Machine-learning estimates for known or invented materials (not calculations).

Calculations on Sr4Ca3Y6Se4S12 (space group P-1) (at 300 kelvin) with ML-r2SCAN+rVV10 yield an isotopically pure lattice thermal conductivity of 4.6 W/(m·K).
Calculations on ordered Mg0.5Cd0.5As2 (space group Pc) with ML-r2SCAN+rVV10 yield an isotropic average of the lattice thermal conductivity tensor at room temperature without isotopic disorder (phonon Boltzmann equation, r2SCAN meta-GGA) of 3.8 W/(m·K).
With ML-r2SCAN+rVV10, we obtain for Mg2PoTe (space group I-42d) (temperature: 300) an isotropic average of the lattice thermal conductivity tensor at room temperature without isotopic disorder (phonon Boltzmann equation, r2SCAN meta-GGA) of 6.3 W/(m·K).
Calculations on LiZn11Si56SbP8 (space group P2_1) (at 300 kelvin) with ML-r2SCAN yield an isotopically pure lattice thermal conductivity of 8.8 W/(m·K).